| Compound | Symmetry | System | Method | Remark | ε(−/0) − E$_{v}$ [eV] |
|---|---|---|---|---|---|
| Mg5Se4S | Immm | Zn on Mg's site | ML-r2SCAN with HSE06 band edges | further charges may be stable | 2.91 |